Crystal, Space group, Functional, High-frequency dielectric constant
C4H6ClKF2, Pca21, ML-r²SCAN and r²SCAN+rVV10, 2.24